Output of a DFT surrogate for real and hypothetical materials

According to ML-r2SCAN meta-GGA, K3 S10 Sc13 Te9 (Pmm2, orthorhombic) has a K0 of 35.3 GPa.

According to ML-r2SCAN meta-GGA, K4 O12 W3 Zn1 (P-1, triclinic) has a K0 of 25.7 GPa.

At the ML-r2SCAN meta-GGA level, HfInAs (Cmcm) shows a K0 of 91 GPa.

According to ML-r2SCAN meta-GGA, Pd2AuGa2 (P4/mbm) has a K0 of 149 GPa.

At the ML-r2SCAN meta-GGA level, Fe2 Ga3 O1 (Cmmm, orthorhombic) shows a K0 of 114 GPa.

At the ML-r2SCAN meta-GGA level, Ag4 In1 Sc5 (P4/mmm, tetragonal) shows a K0 of 85 GPa.

At the ML-r2SCAN+rVV10 level, Ba3 O15 Sr3 Te1 W2 (C2/c, monoclinic) shows a K0 of 100 GPa.

At the ML-r2SCAN meta-GGA level, Al2 In1 La3 Ni4 (Cmmm, orthorhombic) shows a K0 of 78 GPa.

At the ML-r2SCAN meta-GGA level, S8 V1 W1 (P1, triclinic) shows a K0 of 20.4 GPa.

At the ML-r2SCAN meta-GGA level, Ta24W7Sb (Fmmm) shows a K0 of 222 GPa.

At the ML-r2SCAN meta-GGA level, Ag1 Cu1 La2 (Pmc21, orthorhombic) shows a K0 of 51.3 GPa.

According to ML-r2SCAN meta-GGA, HfAu5As (P4/mmm) has a K0 of 133 GPa.

According to ML-r2SCAN meta-GGA, Co3 In3 Sn2 Zn1 (P-62m, hexagonal) has a K0 of 85 GPa.

At the ML-r2SCAN+rVV10 level, Ca1 K3 S7 Y3 (R3m, rhombohedral) shows a K0 of 50.7 GPa.

According to ML-r2SCAN meta-GGA, Sc9B5S20 (P63/mcm) has a K0 of 61 GPa.

At the ML-r2SCAN meta-GGA level, B1 O5 Rb1 Si1 Zn1 (P212121, orthorhombic) shows a K0 of 41.3 GPa.

According to ML-r2SCAN meta-GGA, YRhGe3 (I4mm) has a K0 of 110 GPa.

According to ML-r2SCAN meta-GGA, Ca1 O5 Ti1 Zr1 (C2/c, monoclinic) has a K0 of 112 GPa.

At the ML-r2SCAN meta-GGA level, Nb2 O11 Ra1 V2 (R-3m, rhombohedral) shows a K0 of 82 GPa.

According to ML-r2SCAN meta-GGA, C4 La1 Sr1 (I41/amd, tetragonal) has a K0 of 76 GPa.

According to ML-r2SCAN meta-GGA, Co2 Ga1 Mn7 (P3, trigonal) has a K0 of 101 GPa.

According to ML-r2SCAN meta-GGA, C1 Ru2 Sc2 Si2 (C2/m, monoclinic) has a K0 of 162 GPa.

According to ML-r2SCAN meta-GGA, Cu3 Nb4 Pd1 Ti6 (I4/mmm, tetragonal) has a K0 of 148 GPa.

At the ML-r2SCAN meta-GGA level, O7 Sc2 Th2 (P21/m, monoclinic) shows a K0 of 172 GPa.